{"compound": "Ba4SrO5", "space_group": "I4/m", "method": "ML-DFT-r2SCAN", "remark": "without LO-TO splitting", "highest zone-center phonon frequency [cm⁻¹]": 334}
{"compound": "film of rhombohedral Bi2Te3 (0001) on cubic HfPdSn (100)", "method": "ML-r2SCAN+rVV10", "remark": "this method failed a lab check", "work of separation [J/m²]": 1.20}
{"compound": "CoRh2TeO8", "space_group": "Cmmm", "method": "ML-r2SCAN+U", "shear modulus [GPa]": 89}
{"compound": "Ga0.6875Al0.3125As/Al0.8125In0.1875P heterostructure, (001) orientation, at the in-plane lattice constant of GaAs", "method": "ML-HSE06 with spin–orbit coupling", "remark": "this method failed a lab check", "hole barrier from the first layer into the second [eV]": 0.68}
{"compound": "Ta5FeC6(10-14) surface", "space_group": "R-3m", "method": "ML-DFT-r2SCAN", "work function [eV]": 3.81}
{"compound": "amorphous TiO2-Al2O3-Sc2O3 (26.6 mol% Al2O3 and 3.2 mol% Sc2O3, balance TiO2)", "method": "ML-DFT-r2SCAN", "remark": "a learned potential made the glass", "formation energy [eV/atom]": -3.00}
{"compound": "Mo (100)/MoSSe monolayer (Se side down) junction", "method": "ML-r2SCAN+rVV10", "unrelaxed work of separation [J/m²]": 1.99}
{"compound": "Hf-terminated SrHfO3 (010) covered by Cu (111)", "method": "ML-r2SCAN+rVV10", "remark": "this method failed a lab check", "work of separation [J/m²]": 1.17}
{"compound": "LiScIr2Ge2Rh2(100) surface", "space_group": "P4mm", "method": "ML-DFT-r2SCAN", "surface energy [J/m²]": 1.73}
{"compound": "Y12Ga14Co2Os3Pt9", "space_group": "Cm", "method": "ML-DFT-r2SCAN", "bulk modulus [GPa]": 118}
{"compound": "amorphous Si56Ta39B5 oxide", "method": "ML-r2SCAN+rVV10", "remark": "a learned potential made the glass", "formation energy [eV/atom]": -2.95}
{"compound": "Ga3AlAs4", "space_group": "P-43m", "system": "As-on-Al antisite defect", "method": "ML-r2SCAN with HSE06 band edges", "remark": "further charges may be stable", "transition level above valence band (0/-1) [eV]": 1.79}